β-Al1.25Ga0.75O3/β-Al1.25In0.5Ga0.25O3 heterojunction (substrate: β-Al1.25In0.25Ga0.5O3(−201)) | an ML model of a dielectric-dependent hybrid + SOC (remark: this method failed a lab check) | CBO (β-Al1.25In0.5Ga0.25O3 relative to β-Al1.25Ga0.75O3) -0.47 eV
Sr0.5Pb0.5GeO3/AgTaO3 on CaZr0.5Ge0.5O3(001) | an ML model of a dielectric-dependent hybrid + SOC (remark: this method failed a lab check) | CBO (AgTaO3 relative to Sr0.5Pb0.5GeO3) 1.59 eV
β-Al1.5In0.25Ga0.25O3/β-Al0.5In0.25Ga1.25O3 on β-Ga2O3(−201) | an ML model of a dielectric-dependent hybrid + SOC (remark: this method failed a lab check) | CBO (β-Al0.5In0.25Ga1.25O3 relative to β-Al1.5In0.25Ga0.25O3) -0.72 eV
NaSbO3/AgTa0.25Nb0.75O3 on SrTiO3(001) | an ML model of a dielectric-dependent hybrid + SOC (remark: this method failed a lab check) | CBO (AgTa0.25Nb0.75O3 relative to NaSbO3) 0.59 eV
β-Al0.75Ga1.25O3/β-AlGaO3 on β-Al1.25Ga0.75O3(010) | an ML model of a dielectric-dependent hybrid + SOC (remark: this method failed a lab check) | CBO (β-AlGaO3 relative to β-Al0.75Ga1.25O3) 0.33 eV
β-AlGaO3/β-Al1.5In0.5O3 heterojunction (substrate: β-Al0.75Ga1.25O3(−201)) | an ML model of a dielectric-dependent hybrid + SOC (remark: this method failed a lab check) | CBO (β-Al1.5In0.5O3 relative to β-AlGaO3) 0.06 eV
β-In0.5Ga1.5O3/β-Al0.25Ga1.75O3 heterojunction (substrate: β-Al0.5In0.5GaO3(−201)) | an ML model of a dielectric-dependent hybrid + SOC (remark: this method failed a lab check) | CBO (β-Al0.25Ga1.75O3 relative to β-In0.5Ga1.5O3) 0.17 eV
SrSnO3/Ba0.5Sr0.5TiO3 heterojunction (substrate: LaAl0.25Sc0.75O3(001)) | an ML model of a dielectric-dependent hybrid + SOC (remark: this method failed a lab check) | CBO (Ba0.5Sr0.5TiO3 relative to SrSnO3) -0.24 eV
PbTiO3/BaTiO3 heterojunction (substrate: SrSn0.5Ti0.5O3(001)) | an ML model of a dielectric-dependent hybrid + SOC (remark: this method failed a lab check) | CBO (BaTiO3 relative to PbTiO3) -0.03 eV
β-Al0.25In0.25Ga1.5O3/β-Al0.5In0.5GaO3 heterojunction (substrate: β-AlIn0.25Ga0.75O3(010)) | an ML model of a dielectric-dependent hybrid + SOC (remark: this method failed a lab check) | CBO (β-Al0.5In0.5GaO3 relative to β-Al0.25In0.25Ga1.5O3) -0.11 eV
KTa0.5Nb0.5O3/SrGeO3 heterojunction (substrate: SrTiO3(001)) | an ML model of a dielectric-dependent hybrid + SOC (remark: this method failed a lab check) | CBO (SrGeO3 relative to KTa0.5Nb0.5O3) -0.97 eV
La0.5Bi0.5Ga0.5In0.5O3/La0.5Y0.5ScO3 heterojunction (substrate: PrScO3(001)) | an ML model of a dielectric-dependent hybrid + SOC (remark: this method failed a lab check) | CBO (La0.5Y0.5ScO3 relative to La0.5Bi0.5Ga0.5In0.5O3) 1.65 eV
β-Sc2O3/β-Al1.25In0.25Ga0.5O3 heterojunction (substrate: β-Al1.25In0.5Ga0.25O3(001)) | an ML model of a dielectric-dependent hybrid + SOC (remark: this method failed a lab check) | CBO (β-Al1.25In0.25Ga0.5O3 relative to β-Sc2O3) -0.62 eV
β-Al0.25In0.5Ga1.25O3/β-Al0.75In0.5Ga0.75O3 heterojunction (substrate: β-Al0.75In0.25GaO3(010)) | an ML model of a dielectric-dependent hybrid + SOC (remark: this method failed a lab check) | CBO (β-Al0.75In0.5Ga0.75O3 relative to β-Al0.25In0.5Ga1.25O3) 0.26 eV
Ba0.5Sr0.5Zr0.25Sn0.75O3/SrZr0.75Ti0.25O3 heterojunction (substrate: PbSnO3(001)) | an ML model of a dielectric-dependent hybrid + SOC (remark: this method failed a lab check) | CBO (SrZr0.75Ti0.25O3 relative to Ba0.5Sr0.5Zr0.25Sn0.75O3) -0.06 eV
NaTa0.25Sb0.75O3/PbZr0.5Sn0.5O3 heterojunction (substrate: LaScO3(001)) | an ML model of a dielectric-dependent hybrid + SOC (remark: this method failed a lab check) | CBO (PbZr0.5Sn0.5O3 relative to NaTa0.25Sb0.75O3) 1.00 eV
La0.5Y0.5ScO3/NaSbO3 on SrZr0.5Hf0.5O3(001) | an ML model of a dielectric-dependent hybrid + SOC (remark: this method failed a lab check) | CBO (NaSbO3 relative to La0.5Y0.5ScO3) -3.95 eV
β-Al0.5In0.25Ga1.25O3/β-Al1.25In0.25Ga0.5O3 on β-Ga2O3(001) | an ML model of a dielectric-dependent hybrid + SOC (remark: this method failed a lab check) | CBO (β-Al1.25In0.25Ga0.5O3 relative to β-Al0.5In0.25Ga1.25O3) 0.47 eV
Ba0.5Pb0.5TiO3/Ba0.5Ca0.5SnO3 on LaInO3(001) | an ML model of a dielectric-dependent hybrid + SOC (remark: this method failed a lab check) | CBO (Ba0.5Ca0.5SnO3 relative to Ba0.5Pb0.5TiO3) -0.20 eV
β-Al1.5In0.25Ga0.25O3/β-Al0.75Ga1.25O3 heterojunction (substrate: β-Al0.5Ga1.5O3(001)) | an ML model of a dielectric-dependent hybrid + SOC (remark: this method failed a lab check) | CBO (β-Al0.75Ga1.25O3 relative to β-Al1.5In0.25Ga0.25O3) -0.22 eV
KTa0.5Sb0.5O3/KNbO3 on Y0.5Bi0.5LuO3(001) | an ML model of a dielectric-dependent hybrid + SOC (remark: this method failed a lab check) | CBO (KNbO3 relative to KTa0.5Sb0.5O3) -1.39 eV
BaZr0.5Sn0.5O3/Sr0.5Pb0.5HfO3 heterojunction (substrate: LaInO3(001)) | an ML model of a dielectric-dependent hybrid + SOC (remark: this method failed a lab check) | CBO (Sr0.5Pb0.5HfO3 relative to BaZr0.5Sn0.5O3) -1.03 eV
Sr0.5Pb0.5SnO3/LaScO3 heterojunction (substrate: K0.5Ag0.5Nb0.75Sb0.25O3(001)) | an ML model of a dielectric-dependent hybrid + SOC (remark: this method failed a lab check) | CBO (LaScO3 relative to Sr0.5Pb0.5SnO3) 2.36 eV
Ca0.5Pb0.5Zr0.5Sn0.5O3/PbZr0.25Ti0.75O3 heterojunction (substrate: SrSnO3(001)) | an ML model of a dielectric-dependent hybrid + SOC (remark: this method failed a lab check) | CBO (PbZr0.25Ti0.75O3 relative to Ca0.5Pb0.5Zr0.5Sn0.5O3) -1.90 eV
Sr0.5Pb0.5Zr0.25Hf0.75O3/KNbO3 heterojunction (substrate: PrScO3(001)) | an ML model of a dielectric-dependent hybrid + SOC (remark: this method failed a lab check) | CBO (KNbO3 relative to Sr0.5Pb0.5Zr0.25Hf0.75O3) -2.04 eV
KTa0.75Nb0.25O3/PbTiO3 on PbTiO3(001) | an ML model of a dielectric-dependent hybrid + SOC (remark: this method failed a lab check) | CBO (PbTiO3 relative to KTa0.75Nb0.25O3) 0.11 eV
β-AlGaO3/β-Al1.5In0.25Ga0.25O3 heterojunction (substrate: β-Al1.5In0.25Ga0.25O3(001)) | an ML model of a dielectric-dependent hybrid + SOC (remark: this method failed a lab check) | CBO (β-Al1.5In0.25Ga0.25O3 relative to β-AlGaO3) -0.07 eV
Sr0.5Pb0.5TiO3/YGa0.25Lu0.75O3 on SrTiO3(001) | an ML model of a dielectric-dependent hybrid + SOC (remark: this method failed a lab check) | CBO (YGa0.25Lu0.75O3 relative to Sr0.5Pb0.5TiO3) 2.86 eV
LaIn0.25Lu0.75O3/PbHfO3 heterojunction (substrate: BaSn0.75Ti0.25O3(001)) | an ML model of a dielectric-dependent hybrid + SOC (remark: this method failed a lab check) | CBO (PbHfO3 relative to LaIn0.25Lu0.75O3) -2.40 eV
KTa0.5Nb0.5O3/KTa0.75Nb0.25O3 on PbSn0.5Ti0.5O3(001) | an ML model of a dielectric-dependent hybrid + SOC (remark: this method failed a lab check) | CBO (KTa0.75Nb0.25O3 relative to KTa0.5Nb0.5O3) 0.10 eV
β-Al0.75In0.25GaO3/β-Al1.5In0.25Ga0.25O3 heterojunction (substrate: β-Al0.5In0.25Ga1.25O3(−201)) | an ML model of a dielectric-dependent hybrid + SOC (remark: this method failed a lab check) | CBO (β-Al1.5In0.25Ga0.25O3 relative to β-Al0.75In0.25GaO3) 0.47 eV
PbTiO3/LaScO3 heterojunction (substrate: LaScO3(001)) | an ML model of a dielectric-dependent hybrid + SOC (remark: this method failed a lab check) | CBO (LaScO3 relative to PbTiO3) 2.78 eV